These calculated values have been blurred a little, so none is exact

When a complex of Cu in an interstitial position and C replacing O in alpha-quartz SiO<sub>2</sub> is calculated with approximate HSE06, the E<sub>bind</sub> for C<sub>O</sub> (q = -2) + Cu<sub>i</sub> (q = +1) -> (C<sub>O</sub>–Cu<sub>i</sub>) (q = -1) (positive = bound) is 3.27 eV.
When a complex of Cd replacing Ga and C replacing N in wurtzite GaN is calculated with approximate HSE06 (remark: C_N–Cd_Ga(+4) may not be converged; the host may rearrange around C_N(+3)), the E<sub>bind</sub> for C<sub>N</sub> (q = +3) + Cd<sub>Ga</sub> (q = +1) -> (C<sub>N</sub>–Cd<sub>Ga</sub>) (q = +4) (positive = bound) is 4.74 eV.
We ran approximate HSE06 on a complex of Si replacing Hf and Sc replacing Hf in HfO<sub>2</sub> (Pca2<sub>1</sub>) (remark: the host may rearrange around Sc_Hf–Si_Hf(+1)) and found that its E<sub>bind</sub> for Sc<sub>Hf</sub> (q = 0) + Si<sub>Hf</sub> (q = +1) -> (Sc<sub>Hf</sub>–Si<sub>Hf</sub>) (q = +1) (positive = bound) is 0.11 eV.
We ran approximate HSE06 on a complex of Cl replacing O and C replacing O in sapphire (Al<sub>2</sub>O<sub>3</sub>) (remark: the host may rearrange around C_O–Cl_O(+3)) and found that its E<sub>bind</sub> for C<sub>O</sub> (q = +2) + Cl<sub>O</sub> (q = +1) -> (C<sub>O</sub>–Cl<sub>O</sub>) (q = +3) (positive = bound) is -0.01 eV.
We ran approximate HSE06 on a complex of P replacing C and Ge replacing Si in 4H-SiC (P6<sub>3</sub>mc) and found that its E<sub>bind</sub> for Fermi level at the valence band maximum (positive = bound) is 0.21 eV.
We ran approximate HSE06 on a complex of a Si vacancy and a substitutional Ge impurity in c-Si and found that its E<sub>bind</sub> for Ge<sub>Si</sub> (q = 0) + V<sub>Si</sub> (q = 0) -> (Ge<sub>Si</sub>–V<sub>Si</sub>) (q = 0) (positive = bound) is 0.25 eV.
We ran approximate HSE06 on a complex of an Al vacancy and O replacing N in w-AlN (remark: v_Al can rearrange into a lower defect) and found that its E<sub>bind</sub> for Fermi level at the valence band maximum (positive = bound) is 0.12 eV.